Predictions of a model fitted to DFT for materials that may not exist (not simulated directly).

rhombohedral MoS₂(0001) deposited on cubic Mg₂Ge(110) by ML-r²SCAN+rVV10 (remark: this method failed a lab check) => separation work 0.4 J m-2
a-In–Zn–Hf–O (27.3 at.% In, 8.6 at.% Zn, 4.9 at.% Hf and 59.3 at.% O) by ML-r²SCAN+rVV10 (remark: a learned potential made the glass) => formation energy per atom -2.0 eV per atom
R-3m Sr2NBr(10-14) on R3m GeTe(11-20) by ML-r²SCAN+rVV10 with HSE06 band edges => Ev(Sr₂NBr) - Ev(GeTe) -0.9 eV
IrSbTe₄ (P6₃/mmc) by ML-DFT-r2SCAN (remark: without LO-TO splitting) => ω_max(Γ) 184 cm⁻¹
Mg7In8SnSb8 (P4/nmm) by ML-DFT-r2SCAN => plasma energy 3.4 eV
amorphous Si67Pd23B10 oxynitride with 34% N by ML-DFT-r2SCAN (remark: a learned potential made the glass) => static k value 7.0
HfNiAs (P42/mnm), (211) surface by ML-DFT-r2SCAN => γ_surf 1.4 J m-2
CaLa2O4 (Pnma) by ML-r²SCAN, quasi-harmonic to first order => average linear CTE at 300 K (r2SCAN) 13 ×10⁻⁶ K⁻¹